Estimates, from a fitted model

Columns: ML-estimated bulk modulus B [GPa]; ML-estimated formation enthalpy [eV/atom]; ML-estimated volume per atom [Å³]; ML-estimated coefficient of linear thermal expansion [10⁻⁶/K]
Sr$_{2}$ZrO$_{4}$ = 130, -3.51, 15.08, 9.7
GdPd$_{2.85}$Co$_{0.15}$B$_{0.44}$ = 150, -0.77, 15.91, 12.2
Sn(Bi$_{3}$S$_{4}$)$_{2}$ [R$\bar{3}$, no. 148] = 43, -0.34, 26.1, 15.4
Ru$_{4}$Al$_{13}$ = 130, -0.52, 15.33, 11.1
Mg$_{0.3}$Fe$_{2.7}$O$_{4}$ = 180, -1.82, 10.50, 9.6
CrBiSeO = 71, -1.03, 18.30, 12.2
Dy4MgPt = 63, -0.59, 26.4, 12.0
Ge2CoC4 = 100, 0.31, 12.08, 9.6
Sr$_{0.1}$Ca$_{0.9}$O = 110, -3.27, 14.22, 13.0
BeSn$_{3}$S$_{7}$ = 35, -0.59, 22.9, 11.5
Ba2Ni4Ge2C = 78, -0.41, 18.43, 11.9
ZnSiTeO$_{5}$ = 60, -2.04, 13.09, 10.5
Ti1.2La1.8Al1.1C1.8 = 90, -0.52, 19.36, 8.6
Hf$_{0.1}$Mo$_{0.9}$ = 240, -0.06, 16.03, 5.7
molybdenum monocarbide = 350, -0.19, 10.25, 4.9
Ti$_{0.43}$Mg$_{0.57}$N = 170, -1.45, 10.17, 10.2
Ga$_{2}$BSe = 67, -0.28, 18.41, 10.4
Zn$_{0.73}$Ni$_{0.27}$O = 170, -1.62, 9.96, 12.0
SnMo$_{3}$Se$_{3}$S$_{5}$ = 50, -0.72, 20.1, 9.4
SrBiAu$_{2}$ [Fm$\bar{3}$m, no. 225] = 64, -0.59, 24.9, 19.3
Al$_{2}$Ti$_{2}$Te$_{7}$ = 26, -0.71, 28.3, 15.3
Nd$_{3}$ReO$_{8}$ = 140, -3.12, 13.53, 8.7
Na$_{3}$Ir$_{2}$S$_{6}$ = 61, -0.78, 18.72, 17.4
TaFeC$_{2}$ = 280, -0.25, 9.84, 7.1